Estimates for ideal, clean interfaces

hexagonal Ti2GaC (0001)/cubic Mg2Si (111) junction / ML-estimated r²SCAN+rVV10 (remark: this method failed a lab check: work of separation) / work of separation per unit area: 2.3 J/m²
cubic MgSc2S4 (100)/cubic SrO (100) junction / ML-estimated r²SCAN+rVV10 / work of separation per unit area: 0.8 J/m²
tetragonal VNi3 (001)/orthorhombic GeS (001) junction / ML-estimated r²SCAN+rVV10 (remark: this method failed a lab check: work of separation) / work of separation per unit area: 2.27 J/m²
Cr(110) on C(0001) (graphite structure) / ML-estimated r²SCAN+rVV10 (remark: this method failed its lab check) / interface separation energy: 1.14 J/m²
hexagonal Hf (10-10)/tetragonal CrO2 (110) junction / ML-estimated r²SCAN+rVV10 / work of separation per unit area: 4.97 J/m²
tetragonal ZnF2 (100)/trigonal SiO2 (10-10) junction / ML-estimated r²SCAN+rVV10 / work of separation per unit area: 2.61 J/m²
Cmcm ZrSi(001) on R-3c InF3(10-14) / ML-estimated r²SCAN+rVV10 (remark: this method failed a lab check: work of separation) / work of separation per unit area: 2.21 J/m²
tetragonal Ta3B2 (100)/orthorhombic Ti9Se2 (010) junction / ML-estimated r²SCAN+rVV10 / work of separation per unit area: 3 J/m²